Ac2La2YPuBi9 in P-3; ML-r²SCAN+rVV10; spin-orbit-corrected cohesive energy E_coh: 3.8 eV per atom
Sr6Y3Zr2Pt intermetallic in P-42m; ML-r²SCAN+rVV10; spin-orbit-corrected cohesive energy E_coh: 3.5 eV per atom
Ca5Zn30In3Ga20Co2 in P4/nmm; ML-r2SCAN meta-GGA; spin-orbit-corrected cohesive energy E_coh: 2.3 eV per atom
Sr6YAlIr2O12 in P-1; ML-r2SCAN meta-GGA; spin-orbit-corrected cohesive energy E_coh: 5.7 eV per atom
francium silver iodide Fr3Ag2I7 in I4/mmm; ML-r²SCAN+rVV10; spin-orbit-corrected cohesive energy E_coh: 2.4 eV per atom
Ca2IrZn intermetallic in R3m; ML-r²SCAN+rVV10; spin-orbit-corrected cohesive energy E_coh: 3.6 eV per atom
magnesium indium germanide MgIn4Ge5 in C2/m; ML-r2SCAN meta-GGA; spin-orbit-corrected cohesive energy E_coh: 2.9 eV per atom
palladium silver antimonide Pd9Ag2Sb in P4/mmm; ML-r2SCAN meta-GGA; spin-orbit-corrected cohesive energy E_coh: 4.0 eV per atom